Neural-network predictions for possibly hypothetical materials (not first-principles results)

When lanthanum substituting for strontium in Sr₃Al₂As₄ (C2/c, no. 15) (at the allowed chemical potentials that minimize its formation energy) is calculated with ML-r2SCAN+rVV10 with HSE06 band edges (remark: further charges may be stable), the defect formation energy with EF halfway between the VBM and CBM is 0.5 eV.